Estimates for ideal, clean interfaces

Crystal	Method	Remark	Result
fluorite-type nickel disilicide (110)/tetragonal palladium sulfide (101)	ML-r²SCAN+rVV10	this method failed a lab check: work of separation	separation work 1.75 J m-2
tetragonal CoGa3(111)/hexagonal molybdenum diselenide (0001)	ML-r²SCAN+rVV10	this method failed a lab check: work of separation	separation work 0.63 J m-2
cubic SrHg(100)/cubic scandium monoselenide (100)	ML-r²SCAN+rVV10	-	separation work 1.07 J m-2
interface between lead(111) and tin dioxide (100)	ML-r²SCAN+rVV10	this method failed a lab check: a work of adhesion's change between two substrates	ideal work of separation (W_sep) 0.68 J m-2
fluorite-type PtIn2(111)/cubic aluminum phosphide (111)A	ML-r²SCAN+rVV10	this method failed a lab check: work of separation	separation work 1.3 J m-2
bcc vanadium(110)/cubic titanium nickel tin (110)	ML-r²SCAN+rVV10	this method failed a lab check: work of separation	separation work 4.52 J m-2
trigonal titanium diselenide (0001)/α-Ta(111)	ML-r²SCAN+rVV10	-	separation work 2.32 J m-2
C2/m In2Si2O7(010) on Pnma CuSbS2(001)	ML-r²SCAN+rVV10	-	separation work 0.89 J m-2
hexagonal ruthenium(10-11)/cubic SrMg(100)	ML-r²SCAN+rVV10	-	separation work 2.89 J m-2
tetragonal NbPd3(112)/hexagonal tantalum disulfide (0001)	ML-r²SCAN+rVV10	-	separation work 2.02 J m-2
orthorhombic Ir2Si(001)/trigonal Ni2In3(0001)	ML-r²SCAN+rVV10	-	separation work 3.1 J m-2
B2 PrMg(110)/CsCl-type YbIn(110)	ML-r²SCAN+rVV10	-	separation work 2 J m-2
Pm-3m SrMg(100) on Fd-3m Ti2C(110)	ML-r²SCAN+rVV10	-	separation work 2.37 J m-2
tetragonal Hf5Te4(100)/face-centered cubic nickel(110)	ML-r²SCAN+rVV10	-	separation work 2.96 J m-2
cubic barium stannate (100)/cubic silicon(100)	ML-r²SCAN+rVV10	-	separation work 2.9 J m-2
P63/mmc VP(10-10) on Pm-3m Pd3Sn(110)	ML-r²SCAN+rVV10	-	separation work 2.91 J m-2
Pm-3m NdZn(110) on P4/mbm RbAlF4(100)	ML-r²SCAN+rVV10	this method failed a lab check: work of separation	separation work 0.66 J m-2
interface between tin(100) and corundum-type indium oxide (0001)	ML-r²SCAN+rVV10	this method failed a lab check: a work of adhesion's change between two substrates	ideal work of separation (W_sep) 1.35 J m-2
tetragonal tetrapalladium sulfide (100)/cubic zirconia(110)	ML-r²SCAN+rVV10	this method failed a lab check: work of separation	separation work 1.63 J m-2
pyrite-type palladium diantimonide (100)/cubic niobium nitride (100)	ML-r²SCAN+rVV10	-	separation work 1.47 J m-2
interface between cobalt aluminide (110) and aluminum fluoride (01−12)	ML-r²SCAN+rVV10	this method failed a lab check: a work of adhesion's change between two substrates	ideal work of separation (W_sep) 0.45 J m-2
rhombohedral antimony(0001)/hexagonal cadmium sulfide (0001)A	ML-r²SCAN+rVV10	this method failed a lab check: work of separation	separation work 0.34 J m-2
hexagonal chromium aluminum carbide (10-10)/bcc lithium(110)	ML-r²SCAN+rVV10	-	separation work 1.98 J m-2
Cmcm CaAg(111) on I4/mcm W5Si3(100)	ML-r²SCAN+rVV10	-	separation work 1.98 J m-2